Estimates from a network trained on simulations for real and hypothetical materials (not first-principles results)

With ML-r2SCAN+rVV10, we obtain for Pd3NbTe4 (space group C2) a vibrational contribution to the free energy at 200 K of -14 meV per atom.
With ML-r2SCAN+U, we obtain for BaGaMnO₅Sr (space group C2) a vibrational contribution to the free energy at 200 K of 42 meV per atom.
Calculations on BaSrGa2Se5 (space group P-1) with ML-r2SCAN+rVV10 yield a vibrational contribution to the free energy at 200 K of -8 meV per atom.
With ML-r2SCAN+rVV10, we obtain for the magnesium titanium sulfide Mg₂TiS₄ (space group Imma) a vibrational contribution to the free energy at 200 K of 29 meV per atom.